Estimates, from a fitted model

For each compound: ML-estimated enthalpy of formation from the elements [eV per atom]; ML-estimated Debye temperature [K]; ML-estimated thermal conductivity [W/(cm K)]
NdLiF4 -4.0, 373, 0.041
Mg14Ge5S24 -1.3, 387, 0.023
Ba3Dy2S6 -2.4, 243, 0.012
Tb5Cd24 -0.27, 218, 0.33
Bi3S4Br -0.44, 172, 0.0070
ScRh2 -0.66, 347, 0.22
Eu3Cu -0.14, 137, 0.042
As3Co3SbSm -0.57, 337, 0.09
S3Fe2 -0.54, 376, 0.051
V0.06CuP0.94H4O5.5 -1.5, 431, 0.025
TiIn -0.24, 343, 0.30
I3OAs -0.43, 119, 0.0069